ML estimates for materials that may not exist (not simulated directly).

At the ML-r2SCAN+rVV10 with HSE06 band edges level, monolayer ZrS3 on graphite (remark: this method failed a lab check) shows an n-type Schottky barrier of 0.16 eV.
At the ML-r2SCAN on a learned potential's paths level, migration of the Ag vacancy in Ag₂ZnSnS₄ (AZTS) (Pmn2₁, no. 31) (ion charge: 1, path: the easiest) shows a migration barrier E_m of 0.61 eV.
According to ML-r2SCAN+rVV10, amorphous Te₀.₄₉S₀.₃₁Ge₀.₂ (remark: a learned potential made the glass) has a volumetric mass density of 4.47 g/cm^3.
At the ML-r2SCAN with HSE06's shift level, amorphous Te₀.₅₇Sb₀.₂₈Se₀.₁₅ (remark: a learned potential made the glass; this method failed a lab check) shows an estimated E_Tauc of 0.63 eV.
According to an ML model of a learned potential, amorphous Ge₀.₄₉S₀.₂₈Si₀.₁₃Te₀.₁ has a volumetric mass density of 3.79 g/cm^3.
According to ML-r2SCAN+D4, ZnBi₇As₂P₇(112̄0) surface (R3m, no. 160) has a work function of 4.33 eV.
At the ML-HSE06 hybrid DFT level, Ba₃SnTe₂S₂ (C2/m, no. 12) shows an estimated VBM–CBM gap of 1.91 eV.
According to ML-r2SCAN+rVV10, amorphous Al54La25Si21 oxide (remark: a learned potential made the glass) has a formation energy E_f of -3.33 eV/atom.
According to ML-HSE06 hybrid DFT, BiPO₄ (bismuth(III) phosphate) (Pnma, no. 62) has an estimated VBM–CBM gap of 5.25 eV.
According to ML-r2SCAN with hybrid band edges, Zr₀.₉Er₀.₁O₁.₉₅ in contact with InAlAs₂ (remark: a learned potential made the glass; this method failed a lab check; 4f levels left out) has a conduction-band offset ΔE_c (barrier for electrons) of 1.36 eV.
According to ML-r2SCAN meta-GGA, the (11-22) surface of WAl5 (P6322) has a work function of 4.30 eV.
At the ML-r2SCAN+rVV10 with HSE06 band edges level, tetragonal CuGaSe₂(110) with a C15 PrPt₂(110) overlayer (remark: this method failed a lab check; 4f levels left out) shows an n-type Schottky barrier of 0.52 eV.
According to ML-r2SCAN meta-GGA, Ca₃Al₂N₄ (P2₁2₁2₁, no. 19) has a valence-band hole effective mass of 3.9 m0.
According to ML-r2SCAN meta-GGA, the (100) surface of Fe4Ge5 (P4/m) has a work function of 4.59 eV.
According to ML-RPBE, the (110) surface of PdAl (Pm-3m) has a RPBE adsorption energy of H of -0.04 eV.
According to ML-r2SCAN with HSE06 band edges, a P vacancy in ZnSiP₂ (zinc silicon diphosphide) (Pna2₁, no. 33) (remark: further charges may be stable) has an acceptor ionization energy (0/1-) of 1.16 eV.
At the ML-r2SCAN+rVV10 level, the (11-20) surface of BaZn3Sn2 (P6/mmm) shows a surface energy per unit area of 0.62 J/m^2.
At the ML-r2SCAN+rVV10 with HSE06 band edges level, a Ga self-interstitial in Li₂PrGaS₄ (I4̄2m, no. 121) (remark: further charges may be stable; 4f levels left out) shows an E(1+/0) - E_VBM of 2.79 eV.
According to ML-r2SCAN meta-GGA, amorphous Sb₀.₅₃S₀.₃₈P₀.₀₉ (remark: a learned potential made the glass) has a static relative permittivity ε_r of 29.0.
At the ML-r2SCAN+rVV10 level, the (100) surface of CdIn2Se4 (I-4) (from the bulk band edges) shows a valence band maximum below the vacuum level of 6.69 eV.
At the ML-r2SCAN+rVV10 with HSE06 band edges level, monoclinic HfSe₃(001) with a cubic Laves phase PrMg₂(100) overlayer (remark: this method failed a lab check; 4f levels left out) shows an n-type Schottky barrier of 0.01 eV.
According to ML-r2SCAN+rVV10, amorphous germanium barium boron oxynitride (Ge₀.₅₇Ba₀.₃B₀.₁₃O₀.₆₅₄N₀.₆₅₄) (remark: a learned potential made the glass) has a volumetric mass density of 4.77 g/cm^3.
At the ML-r2SCAN meta-GGA level, the a-SiO₂/a-HfO₂ interface with Ag–Zr oxide interlayer (cation ratio 50:50) (remark: a learned potential made the glass; this method failed a lab check; the HfO2 is largely crystalline) shows a shift in threshold voltage of -0.677 V.
At the ML-r2SCAN meta-GGA level, Y₅Al₆InSi₅Ni₃ (R3̄m, no. 166) shows a ΔE_f of -0.67 eV/atom.
At the ML-r2SCAN meta-GGA level, AuTaRu₂(3 1 1) surface (P4/mmm, no. 123) shows a surface energy per unit area of 2.38 J/m^2.
According to ML-HSE06 hybrid DFT, substitutional Mg on the Cu site in CuGa₂AsS₂ (I4̄m2, no. 119) (remark: further charges may be stable) has an E(1+/0) - E_VBM of 1.13 eV.
According to an ML model of a dielectric-dependent hybrid+SOC, β-Al1.5In0.25Ga0.25O3/β-AlIn0.5Ga0.5O3 on β-Al0.25In0.25Ga1.5O3(001) (remark: this method failed a lab check) has an E_v(β-Al₁.₅In₀.₂₅Ga₀.₂₅O₃) - E_v(β-AlIn₀.₅Ga₀.₅O₃) of -0.28 eV.
According to ML-HSE06 hybrid DFT, K₂SnWO₆ (P1̄, no. 2) has an estimated VBM–CBM gap of 4.49 eV.
At the ML-HSE06 hybrid DFT level, C₁₁H₁₂N₂O₃S (P1, no. 1) shows an estimated VBM–CBM gap of 4.08 eV.
At the ML-r2SCAN meta-GGA level, Sr₇YbY₄Ni₁₄Sb₁₂Pd₂ (P4mm, no. 99) shows a ħω_p of 2.80 eV.
According to ML-r2SCAN+rVV10, Cs₂Au₂HfTe₄ (C222, no. 21) (at 300 kelvin) has a k_L (no isotope scattering) of 0.49 W/(m·K).
At the ML-r2SCAN+rVV10 level, C32H30Cl2N6Pd (C2) shows an average electron effective mass of 10.6 m0.